None of the values below was calculated or measured; each is a machine-learned estimate of what the named method would yield. Some random noise has been added.

When the nearest-neighbour configuration of an extra Au atom between lattice sites and Ba on the Ca sublattice in fluorite CaF2 is treated with ML-estimated HSE06, the pair dissociation energy (energy needed to split the neutral pair into isolated neutral defects) is 1.03 eV.
Checked the ML-estimated HSE06 defect-pair binding energy for the first-neighbour pair formed by B occupying one Al site and the O vacancy in LaAlO3 (R-3c) (remark: all defects neutral) and got 1.0 eV.
According to ML-estimated r2SCAN, the segregation energy (negative when the best interface site is more stable than a site inside the semiconductor) for Os on Ge(111) with substitutional B at the interface (remark: an idealized interface) equals -0.9 eV.
The ML-estimated HSE06 data give the binding energy for SiGe, ordered as zinc blende (the real alloy is random) with an interstitial N atom sitting right next to the La_Si substitutional defect (remark: all defects neutral) as about 1.77 eV.
The predicted neutral complex binding energy for the first-neighbour pair formed by the Ru-on-Si substitution and the W_Si substitutional defect in silicon, using ML-estimated HSE06, is 1.0 eV.
For an interstitial Co atom and P occupying one O site on neighbouring sites in Cu2O (Pn-3m), the pair stabilization energy (energy saved by combining two neutral defects into a neutral complex) expected from ML-estimated HSE06 is about 1.8 eV.
ML-estimated HSE06 | germanium with a single Nb atom replacing Ge sitting right next to S occupying one Ge site | defect binding energy (pair and separate parts all uncharged, positive means bound) | about 1.96 eV
What does ML-estimated HSE06 give for the binding energy (energy released when two neutral defects form a neutral pair) of the Pd_i defect immediately neighbouring W on the Ge sublattice in SiGe? 1.7 eV.
In the case of a substitutional In atom at the interface between Be and Si(110) (remark: an idealized interface), the segregation energy (negative when the best interface site is more stable than a site inside the semiconductor) from ML-estimated r2SCAN is -1.6 eV.
The ML-estimated r2SCAN result for the relaxed work of adhesion of Ir(111) bonded to CuAl2-type Ni2B(101) with an amount of Al equivalent to 0.14 ML in between (remark: not checked against measurements) is about 3.57 J/m².
Note on Zn at an interstitial site at the interface that Si(001) forms with RhSb (relaxed from COD 9009911) (remark: an idealized interface): segregation energy (energy change on moving the dopant from inside the semiconductor to its most stable interface site) with ML-estimated r2SCAN is -2.5 eV.
When the Au(111)-on-rock salt-type SrO(001) interface carrying 7.6e14 atoms/cm² of Cr (remark: not checked against measurements) is treated with ML-estimated r2SCAN, the relaxed separation work is 0.98 J/m2.
The ML-estimated HSE06 value of the binding energy (cost of moving the two defects far apart, all species neutral) for a defect pair in ZrSiO4 (I41/amd) with the Li-on-Zr substitution next to an interstitial Ni atom is 8.0 eV.
This section concerns a single Br atom replacing Si and substitutional Sc on the Si site side by side in SiGe (F-43m) (remark: all defects neutral), whose pairwise binding energy in ML-estimated HSE06 is 1.1 eV.
